Estimates from a network trained on simulations for known or invented materials

Calculations on hexagonal NaY2S3 [No. 194] with ML-HSE06 yield a predicted bandgap energy of 0.00 eV. With ML-r2SCAN, we obtain for a (2-1-12)-oriented surface of trigonal Ag2MnTi3Se8 [No. 162] a work function Φ of 5.33 eV.